Surrogate-model predictions

| formula | space group | system | method | result |
|---|---|---|---|---|
| monoclinic HfO2 | - | N at a site normally held by O with the Hf monovacancy as its nearest neighbour | estimated HSE06 | binding energy of the -5 complex -1.02 eV |
| diamond cubic Si | Fd-3m | Na at an interstitial site immediately neighbouring Bi at a site normally held by Si | ML-HSE06 | pair binding energy for a Fermi level at mid-gap -0.34 eV |
| 4H-SiC | - | P on Si's site next to a vacancy of C | ML-predicted HSE06 | neutral complex dissociation energy 2.41 eV |